Estimates, from a fitted model

For each compound: ML-estimated electron effective mass [free electron masses]; ML-estimated atomic volume [Å³ per atom]; ML-estimated Young's modulus [gigapascals]; ML-estimated melting point [K]
As₁₂Ga₇In₅: 0.0345, 24.7, 90, 1227
Rb2TiW3O12: 1.36, 14.71, 100, 1344
Zn₂Ge: 0.140, 17.98, 90, 789
orthorhombic PTe₃ (space group Cmcm): 0.282, 32.4, 23, 563
Al₅CuS₈: 0.62, 17.71, 110, 1465
Gd₄TiGe₄O₁₆: 4.72, 12.80, 160, 1746
CsTaO₃: 1.16, 17.42, 100, 1673
CsHoO2: 0.54, 18.36, 120, 2030
Zn₀.₅Cd₂.₅P₂: 0.076, 22.0, 68, 1106
Ba₄Na₃Ca₅As₃P₄: 0.441, 28.8, 63, 1419
RbNaCO₃: 0.62, 14.25, 46, 982
Te₂Pb₇O₁₃: 0.69, 15.66, 78, 1295
KHgP: 0.079, 27.4, 49, 886
Na3BiSe3: 0.66, 26.0, 34, 966
BiGaO₅Zn₂: 0.53, 12.98, 110, 1366
SrGe₂P₂: 0.324, 22.9, 90, 1295
In₁.₉Ho₀.₁O₃: 0.231, 12.90, 170, 2052
SiBiS3: 0.328, 23.7, 43, 1017
CaVGaO5: 2.69, 12.27, 130, 1469
Y₄PO₈Br: 0.67, 14.16, 140, 2130
Tl3Ga4SbO9: 0.75, 16.60, 60, 1212
CuF: 0.68, 13.38, 37, 867
MgSnP₂: 0.171, 24.7, 74, 1190
AlZnInO4: 0.301, 11.20, 200, 2148